Properties predicted by machine learning for materials that may not exist (not simulated directly).

* IrO5Al4 (P4/mmm, tetragonal): ML-r²SCAN imaginary dielectric function ε2 (interband only) at 0.5 eV 2.93
* Mg3FeB6O (Cmm2): ML-r²SCAN DOS at the Fermi level 0.147 per eV per atom
* B12H10O2CdS2 (P21/c, monoclinic): ML-r2SCAN+rVV10 shifted to the HSE06 gap direct absorption onset at α = 10 μm⁻¹ 4.65 eV
* Y2IrZn (Amm2, orthorhombic): ML-r²SCAN dip position in the reflection spectrum 481 nm